A fitted model's guesses for possibly hypothetical materials:

[ML-r2SCAN with HSE06 band edges] ErAu/CdSe (0001) (remark: this method failed a lab check; 4f levels left out): barrier height Φ_Bn = -0.52 eV
[ML-r2SCAN with HSE06 band edges] TiRe/GaN (000-1) (remark: this method failed a lab check): barrier height Φ_Bn = 0.89 eV
[ML-r2SCAN with HSE06 band edges] C49-TiSi2/GaN (0001) (remark: this method failed a lab check): barrier height Φ_Bn = 0.52 eV
[ML-r2SCAN with HSE06 band edges] HfSi/β-Ga2O3 (010) (remark: this method failed a lab check): barrier height Φ_Bn = 0.10 eV
[ML-r2SCAN with HSE06 band edges] ZrGe/AlGaAs2 (110) (remark: this method failed a lab check): barrier height Φ_Bn = 0.78 eV
[ML-r2SCAN with HSE06 band edges] RuGa/ZnO (10-10) (remark: this method failed a lab check): barrier height Φ_Bn = -0.02 eV
[ML-r2SCAN with HSE06 band edges] Pt2Si on AlGaN2(000-1) (remark: this method failed a lab check): barrier height Φ_Bn = 2.02 eV
[ML-r2SCAN with HSE06 band edges] InP3/Ge (110) (remark: this method failed a lab check): barrier height Φ_Bn = 0.49 eV
[ML-r2SCAN with HSE06 band edges] TiPt8/BeTe (110) (remark: this method failed a lab check): barrier height Φ_Bn = 1.82 eV
[ML-r2SCAN with HSE06 band edges] AuCu3/Si (001) (remark: this method failed a lab check): barrier height Φ_Bn = 0.56 eV
[ML-r2SCAN with HSE06 band edges] ScPt/N-terminated diamond (001) (remark: this method failed a lab check): barrier height Φ_Bn = 3.58 eV
[ML-r2SCAN with HSE06 band edges] Nb3Sn on InP(001) (remark: this method failed a lab check): barrier height Φ_Bn = 0.38 eV